These calculated values have been blurred a little, so none is exact

approximate HSE gives the S_O–Li_i pair in monoclinic HfO2 [P21/c, #14] (remark: some electrons of S_O–Li_i(0) may be the host's own; some electrons of S_O–Li_i(-1) may be the host's own; a level of S_O–Li_i may be missing) a transition level above valence band (0/-1) of 5.7 eV. approximate HSE gives As on C's site next to S on C's site in C [Fd-3m] (remark: As_C–S_C(0) has rearranged away from the named sites; the host may rearrange around As_C–S_C(0); As_C–S_C(-1) has rearranged away from the named sites; the host may rearrange around As_C–S_C(-1)) a transition level above valence band (0/-1) of 2.39 eV.